Approximate values from a learned model:

Within ML-r²SCAN, Nb$_2$AlC on Si(100), with Hf segregated at the interface is found to have an interfacial energy of 0.43 J/m^2.